# Properties predicted by machine learning for possibly hypothetical materials

Formula; Space group; Theory; Result
La4 Mg3 Rh2; P2/m, #10; ML-r²SCAN; interband imaginary permittivity ε″ at 3 eV 10.8
Se28H20N2O4; P-1; ML-r²SCAN+rVV10; predicted min. direct gap 1.23 eV
Na2U2CO8F2; P1; ML-r²SCAN; lattice contribution to the static dielectric constant 7.1
S3 Sb1 Sc4; P6₃/mmc, #194; ML-r²SCAN; real part of the dielectric function at 633 nm -4.5